Approximate values from a learned model for materials that may not exist

ML-HSE06 hybrid DFT predicts that CdC2O5 [Pna21] has a static dielectric constant of 6.09. ML-r2SCAN meta-GGA predicts that a-SiO2 with a ZrTa overlayer (remark: a learned potential made the glass; this method failed a lab check) has an effective work function of 3.69 eV. ML-HSE06 hybrid DFT gives Sc2Si2O7 [C2/c] (remark: without LO-TO splitting) a highest zone-center phonon of 1114 cm-1. ML-r²SCAN+rVV10 predicts that bcc Li(110) deposited on perovskite LaRhO3(001) (remark: this method failed a lab check) has a work of separation of 3.21 J/m².